Surrogate-model predictions

According to ML-r²SCAN+rVV10, Pbam Y4C5(110) on Fm-3m CdF2(111) (remark: this method failed a lab check: work of separation) has a W_sep of 2.03 J/m².
At the ML-r²SCAN+rVV10 level, cubic BN(111)B covered by cubic SrCl₂(111) shows a W_sep of 0.86 J/m².
According to ML-r²SCAN+rVV10, P43212 SiO2(101) on I-42d CuInS2(110) has a W_sep of 1.53 J/m².
At the ML-r²SCAN+rVV10 level, CdF₂(110) (fluorite type) covered by Hf(0001) (remark: this method failed a lab check: a work of adhesion's change between two substrates) shows a W_sep of 3.13 J/m².